Estimates, from a fitted model

Columns: ML-estimated band gap [electronvolts]; ML-estimated bulk modulus [GPa]; ML-estimated thermal conductivity [W/(cm K)]; ML-estimated shear modulus [GPa]; ML-estimated mean atomic volume [Å³]
Mg$_{0.19}$Ni$_{0.81}$O 3.91 182 0.159 97 9.16
Pb$_{0.01}$Co$_{2.99}$B$_{7}$IO$_{13}$ 3.64 168 0.076 91 9.39
Lu2GeO5 5.49 108 0.0423 57 13.45
SmHo$_{3}$Se$_{6}$ 1.45 69 0.0109 31.9 25.4
Ca$_{3}$H$_{2}$Mo$_{3}$O$_{10}$ (P$\bar{1}$) 1.42 99 0.0319 46.7 11.88
Gd$_{0.3}$Pr$_{0.7}$VO$_{4}$ (I4$_{1}$/amd) 3.44 113 0.058 42.1 14.43
Al$_{0.5}$In$_{0.5}$AgSe$_{2}$ 1.88 50.1 0.0060 15.5 25.6
Na$_{2}$CdSnO$_{4}$ 3.47 102 0.0479 53 12.38
ZrV$_{0.03}$Te$_{0.97}$H$_{2}$O$_{6}$ 3.63 99 0.0355 58 10.62
Cs$_{2}$SnP$_{2}$S$_{6}$ (P2$_{1}$/c) 2.79 15.0 0.0066 8.3 29.1
Ca1.94Eu0.06NiMoO6 1.96 148 0.0260 69 11.47
SrHf0.73Ti0.27O3 3.87 157 0.0355 100 13.16
BiPrO3 (Pnma) 2.63 95 0.0122 41.6 15.98
Cd$_{0.95}$Ga$_{0.05}$O 2.71 143 0.056 44.2 13.25
TbYbO3 4.21 155 0.0338 74 13.67
CsLiZrSe$_{3}$ 1.55 27.2 0.0075 16.5 27.8
Zn$_{0.38}$Mg$_{0.62}$Ga$_{2}$O$_{4}$ 4.87 189 0.083 85 10.31
Sr$_{3}$Cr$_{2}$(SiO$_{4}$)$_{3}$ 3.50 146 0.0370 83 11.79
RbGdAg$_{4}$Se$_{4}$ 1.40 43.5 0.00404 16.5 25.0
BiOBr$_{0.21}$I$_{0.79}$ 1.72 39.1 0.0087 20.2 23.6
Li$_{4.64}$Al$_{0.36}$TeO$_{6}$ 4.80 90 0.0258 57 9.06
LaCl$_{2.9}$Y$_{0.1}$ 5.52 39.0 0.0105 15.4 26.9
PrSn$_{3}$Se$_{6}$S$_{6}$ 1.46 29.3 0.0114 16.1 25.5
Y$_{2}$Tc$_{2}$O$_{7}$ 1.25 185 0.0379 90 12.06
Rb$_{3}$ZnH$_{5}$ 4.54 12.9 0.0162 10.1 20.6
SrSn$_{2}$S$_{5}$ 2.09 41.0 0.0109 21.3 23.9
Ga(BrO$_{3}$)$_{3}$ 4.85 25.8 0.0194 17.7 14.77
AlC$_{4}$SCl$_{5}$ 4.03 8.6 0.0180 3.89 23.0
Ga0.38In0.62N 1.56 150 0.311 74 13.77
SrAlF5·2H2O 8.86 44.9 0.0134 25.4 10.00
V$_{3}$P$_{2}$O$_{9}$ 1.09 99 0.0470 58 11.11
Li$_{3}$InGaAsP$_{2}$ 1.61 49.3 0.0381 35.0 18.88